Crystal & Symmetry & Functional & Remark & Predicted bandgap volume deformation potential αV [eV] \\
\hline
LiMn₃H₂P₃O₁₂ & C2/c & ML-r²SCAN+U & - & -0.85 \\
CuEr₂Ge₄O₁₂ & P1̄ & ML-DFT (r2SCAN) & 4f levels left out & -0.80 \\
AcCs₃Sb₂O₆ & P3̄m1 & ML-r²SCAN+rVV10 & - & 1.03 \\
Ga₄ZnN₄O & R3m & ML-DFT (r2SCAN) & - & -5.41 \\
Na₃MnP₂O₈ & P2/m & ML-r²SCAN+U & - & -0.51 \\
VTa₃P₆O₂₄ & P1 & ML-r²SCAN+U & - & 0.17 \\
Zn2Ge(PO4)2 & C2/m & ML-DFT (r2SCAN) & - & -1.44 \\
ScCs₆N₃ & P2₁/m & ML-r²SCAN+rVV10 & - & -3.26 \\
AgAsSeO6 & P-1 & ML-DFT (r2SCAN) & - & 1.85 \\
InRh₂Nb₂Sb & I4̄2d & ML-DFT (r2SCAN) & - & 0.32 \\
LaLi₃BaTeSe₃ & Cmcm & ML-r²SCAN+rVV10 & - & 1.65 \\
Fe₂Cs₃I₉ & P6₃/mmc & ML-r²SCAN+U+rVV10 & - & 1.39 \\
LaAg₂BO₄ & P3̄m1 & ML-r²SCAN+U & - & -1.53 \\
Ta₂Zn₄O₉ & R3̄m & ML-DFT (r2SCAN) & - & -1.55 \\
GaSc₂N₃ & Cmc2₁ & ML-DFT (r2SCAN) & - & -0.20 \\
Nb₂CuNaS₄ & P3m1 & ML-DFT (r2SCAN) & - & -0.41 \\